- Ta(110) on MgB2(10−11) (aluminium diboride structure): ML-r²SCAN+rVV10 (remark: this method failed a lab check) Wad (capped at 2γ_metal) 3.96 J m-2